a-Si$_{0.9}$Al$_{0.1}$O$_{1.19}$N$_{0.51}$/InGaAs$_2$ insulator-semiconductor interface by ML-r2SCAN with hybrid band edges (remark: a learned potential made the glass; this method failed a lab check) -> electron barrier 4.1 eV
ZrIr$_3$(111)/hexagonal GaN(0001)A contact, lattice match 2 by ML-r2SCAN+rVV10 with HSE06 band edges (remark: this method failed a lab check) -> electron barrier 1.5 eV
largely disordered Zr3Ni on amorphous HfO2 by ML-DFT-r2SCAN (remark: a learned potential made the glass; this method failed a lab check) -> effective work function 3.6 eV
tetragonal TiRh$_4$Fe$_3$(111) in P4/mmm by ML-DFT-r2SCAN -> work function 4.3 eV
amorphous Ge$_9$As$_{33}$Se$_{43}$S$_{15}$ (at.%) by an ML model of a learned potential -> density 3.9 g/cm³
SrO(110)/Ca(001) interface by ML-r2SCAN+rVV10 with HSE06 band edges -> electron barrier 0.5 eV
orthorhombic BiNi$_2$O$_2$(PO$_4$) in Pnma, nickel hopping between interstitial positions, ion charge: 2, path: the easiest by ML-r2SCAN on a learned potential's paths -> migration barrier 1.1 eV
film of SrSi on β-Ga$_2$O$_3$($\bar{2}$01) by ML-r2SCAN with HSE06 band edges (remark: this method failed a lab check) -> electron barrier -0.3 eV